Task: estimate the ML-r2SCAN result for tetragonal Ru2AgSn2 (P4/mbm).
Answer: spectral reflectance R(λ) at 633 nm 45 %

Q: What does ML-r2SCAN give for Y4NiBi2 (I4/mcm)?
A: The spectral reflectance R(λ) at 633 nm is 44 %.

Task: estimate the ML-r2SCAN result for orthorhombic Pd6Ag5Ga (Immm).
Answer: spectral reflectance R(λ) at 633 nm 62 %

Task: estimate the ML-r2SCAN result for orthorhombic Mg6Pd2Ga (Immm).
Answer: spectral reflectance R(λ) at 633 nm 79 %

Q: What does ML-r2SCAN give for tetragonal YMgInCu6Bi (P4/nmm)?
A: The spectral reflectance R(λ) at 633 nm is 63 %.

Task: estimate the ML-r2SCAN result for hexagonal Zr4ZnPN2 (P-6m2).
Answer: spectral reflectance R(λ) at 633 nm 52 %

Task: estimate the ML-r2SCAN result for tetragonal VLa5Sb4 (P4/mnc).
Answer: spectral reflectance R(λ) at 633 nm 37 %

Q: What does ML-r2SCAN+rVV10 give for Tb5SiSe5 (C2/m)?
A: The spectral reflectance R(λ) at 633 nm is 25 %.

Task: estimate the ML-r2SCAN result for monoclinic Mg5InSb4 (P2/m).
Answer: spectral reflectance R(λ) at 633 nm 44 %

Q: What does ML-r2SCAN give for trigonal Th7Fe5Si10 (P-3c1)?
A: The spectral reflectance R(λ) at 633 nm is 52 %.

Q: What does ML-r2SCAN+rVV10 give for monoclinic Ta3TiRu4S12 (P2_1/c)?
A: The spectral reflectance R(λ) at 633 nm is 41 %.

Q: What does ML-r2SCAN give for tetragonal Rh2TaSi (I4/mmm)?
A: The spectral reflectance R(λ) at 633 nm is 50 %.